Output of a DFT surrogate (not calculations)

We ran ML-DFT (r2SCAN) on the (101) surface of CoTe2 (Pnnm) and found that its E_surf is 0.4 J/m^2.

When the (110) surface of Na₂TiN₂ (Ibam, No. 72) is calculated with ML-DFT (r2SCAN), the E_surf is 0.8 J/m^2.

We ran ML-DFT (r2SCAN) on the (100) surface of Ru₅MgB₂ (Pmmn, No. 59) and found that its E_surf is 2.3 J/m^2.

We ran ML-DFT (r2SCAN) on the (001) surface of CaYb₂O₄ (Pnma, No. 62) and found that its E_surf is 1.1 J/m^2.

When the (101̄0) surface of Sc₆WTe₂ (P6̄2m, No. 189) is calculated with ML-DFT (r2SCAN), the E_surf is 0.8 J/m^2.

When the (100) surface of LiAl₄Ag₃Te₆S₂ (Cc, No. 9) is calculated with ML-r2SCAN+rVV10, the E_surf is 0.5 J/m^2.

We ran ML-DFT (r2SCAN) on the (100) surface of Mn8Co13Sb8 (I-4m2) and found that its E_surf is 1.4 J/m^2.

When the (201) surface of CsK₄Te₄ (C2/m, No. 12) is calculated with ML-r2SCAN+rVV10, the E_surf is 0.3 J/m^2.